| crystal | symmetry | case | theory | energy to exchange two nearby atoms [eV] |
|---|---|---|---|---|
| AlBaSb | P63/mmc | Al–Sb antisite pair, charge: 0 | ML-r2SCAN+rVV10 | 1.33 |